a-Ta18.5Ti8.6Sc3.7O69.1 was studied in ML-r2SCAN+rVV10 (remark: a learned potential made the glass), where its mass per unit volume equals 6.48 g/cm3.
Within ML-r2SCAN+rVV10, amorphous As44Ba38Ge18 (remark: a learned potential made the glass) is found to have a mass per unit volume of 5.10 g/cm3.
a-Ge21.1Ba16La1.9O61 was studied in ML-r2SCAN+rVV10 (remark: a learned potential made the glass), where its mass per unit volume equals 4.97 g/cm3.
Within ML-r2SCAN meta-GGA, amorphous cobalt-tungsten-boron alloy (49 at.% Co, 21 at.% W and 30 at.% B) (remark: a learned potential made the glass) is found to have a mass per unit volume of 11.58 g/cm3.
Within ML-r2SCAN+rVV10, a-Nb18.4P6.6Mg6.3O68.8 (remark: a learned potential made the glass) is found to have a mass per unit volume of 3.87 g/cm3.
Within ML-r2SCAN+rVV10, amorphous Nb63N37 oxide (remark: a learned potential made the glass) is found to have a mass per unit volume of 4.06 g/cm3.
Within ML-r2SCAN meta-GGA, amorphous nickel-molybdenum-boron alloy (63 at.% Ni, 27 at.% Mo and 10 at.% B) (remark: a learned potential made the glass) is found to have a mass per unit volume of 9.23 g/cm3.
amorphous cobalt-aluminum-hafnium-boron alloy (64 at.% Co, 25 at.% Al, 3 at.% Hf and 8 at.% B) was studied in ML-r2SCAN meta-GGA (remark: a learned potential made the glass), where its mass per unit volume equals 7.34 g/cm3.
Within ML-r2SCAN meta-GGA, amorphous tantalum-nickel-boron alloy (88 at.% Ta, 3 at.% Ni and 9 at.% B) (remark: a learned potential made the glass) is found to have a mass per unit volume of 15.57 g/cm3.
Within ML-r2SCAN+rVV10, a-Hf31Zr4.3Al1.9Si1.6O30.6N30.6 (remark: a learned potential made the glass) is found to have a mass per unit volume of 9.12 g/cm3.
amorphous Hf58Gd31Ba11 oxynitride with 50% N was studied in ML-r2SCAN+rVV10 (remark: a learned potential made the glass), where its mass per unit volume equals 8.47 g/cm3.
amorphous Hf81Si14Y5 oxide was studied in ML-r2SCAN+rVV10 (remark: a learned potential made the glass), where its mass per unit volume equals 8.29 g/cm3.